Estimates, from a fitted model

# ML-estimated fundamental band gap [eV]; ML-estimated high-frequency dielectric constant
Cd3PS4Br, 2.7, 5.6
K2Fe2Sb2O9, 2.2, 3.50
K2ZnO2, 3.7, 2.87
RbNa2In0.01As0.99S4 (I-42m, No. 121), 3.1, 3.66
SnMgSb2, 0.69, 11.9
Cu3LiGe2O6, 2.5, 4.28
Sr2La3Si3O12F, 6.7, 3.20
Rb0.3K0.7HgSb, 0.25, 11.5
Ga(BrO3)3, 4.8, 3.46
LiSr0.96Ca0.04As, 1.7, 7.8
Na1.98Li0.02In2GeSe6, 2.5, 5.2
Ba4YbNbTe2O12, 3.0, 4.09
Sr0.94Mn0.24Te1.76O6, 2.6, 3.89
CuIn0.8Ga0.2S2, 1.6, 6.9
Rb0.5GePb1.7325Li0.0175S4, 2.1, 7.0
BaSc2As2O9, 4.9, 3.39
NdHo3ScPO9, 4.9, 3.89
KSAg, 1.9, 4.73
Cs2TiCu2S4, 2.3, 5.1
SrCd1.92Mg0.08Sb2, 0.40, 13.9
KSbSi2S6, 2.7, 5.3
Al3Tl3InAgS8, 2.5, 5.6
Co(BP)3, 1.4, 13.3
Cs2VAgS1.6Se2.4, 1.5, 4.72